Every entry in this file is a machine-learned estimate of what the listed functional would return, not a calculated or measured result. Some random noise has been added.

Question: For one Mn atom in an interstitial position sitting between the ScRu film and the Si(111) surface (remark: an idealized interface), what is the segregation energy (minimum dopant energy over interface sites minus its energy within the semiconductor) in ML-estimated r²SCAN? Answer: -2.57 eV.
The entry for one Zr atom in an interstitial position at the buried interface of ZrIr3 (relaxed from COD 1523584)-covered Si(111) (remark: an idealized interface) records the ML-estimated r²SCAN segregation energy (minimum dopant energy over interface sites minus its energy within the semiconductor) as -3.1 eV.
For one Hf atom in an interstitial position in the interfacial region of PdCoO2/Si(111) (remark: an idealized interface), we find the ML-estimated r²SCAN best-site segregation energy (interface minus semiconductor interior) to be -3.5 eV.
For the NbC/Si(100) interface with In on the Si sublattice (remark: an idealized interface), ML-estimated r²SCAN gives the minimum segregation energy (interface minus semiconductor interior, at the most favourable site) as -1.17 eV.
When the Cu_i defect sitting between the VGe2 film and the Si(111) surface (remark: an idealized interface) is treated with ML-estimated r²SCAN, the interface segregation energy is -1.49 eV.
The ML-estimated r²SCAN data give the segregation energy per atom (most stable interface position minus a position inside the semiconductor) for the W_i defect located at the Si(111)/V3B2 boundary (remark: an idealized interface) as -3.0 eV.
For the interface segregation energy (lowest-energy interface site minus semiconductor bulk site) for an extra Zn atom between lattice sites at the Ge(100) face beneath a layer of NiSi (MnP type) (remark: an idealized interface), the ML-estimated r²SCAN value is about -1.32 eV.
For S on the Si sublattice where ZrVSi (relaxed from COD 9008332) meets Si(100) (remark: an idealized interface), the ML-estimated r²SCAN interface segregation energy (lowest-energy interface site minus semiconductor bulk site) is -3.4 eV.
Question: For an interface between Zr0.9Y0.1O1.95 and Si(100) containing interstitial W (remark: an idealized interface; a learned potential made the glass), what is the interface segregation energy in ML-estimated r²SCAN? Answer: 0.5 eV.
Result for B substituting for Si at the junction of Ti3Cu4 and Si(100) (remark: an idealized interface), ML-estimated r²SCAN level, segregation energy (energy change on moving the dopant from inside the semiconductor to its most stable interface site): about -1.1 eV.
